Predictions of a model fitted to DFT.

We ran ML-HSE06 on Mg2ScCr3S8 (magnesium scandium chromium sulfide) (R-3m, #166) and found that its electronic dielectric constant is 6.22.

When La2As (P4/nmm) is calculated with ML-r2SCAN, quasi-harmonic to first order, the mean linear thermal expansion coefficient at 300 K from r2SCAN is 11.2 10⁻⁶/K.

We ran ML-r2SCAN+rVV10 on the (0 0 1) surface plane of RbCuS4 (rubidium copper sulfide) (P2_12_12_1, #19) and found that its valence band maximum below the vacuum level is 3.99 eV.

We ran ML-HSE06 on a vacancy on the oxygen sublattice in ThCu6S2O6 (P2_1/c, #14) (remark: further charges may be stable) and found that its ε(+1/0) − E_v is 0.87 eV.

We ran ML-HSE06 on C12H16AgClN4O6 (P-42_1c, #114) and found that its predicted E_g is 4.89 eV.

We ran ML-r2SCAN+rVV10 on bilayer CuGe2S2O6F6 (remark: this method failed a lab check) and found that its interlayer separation energy is 0.255 J/m².

We ran ML-DD-RSH-CAM on K2MgAl2Si4O13 (Pm) and found that its predicted E_g is 9.42 eV.

We ran ML-r2SCAN on KSc3O5 (potassium scandium oxide) (P-6m2, #187) and found that its ΔH_f is -3.43 eV per atom.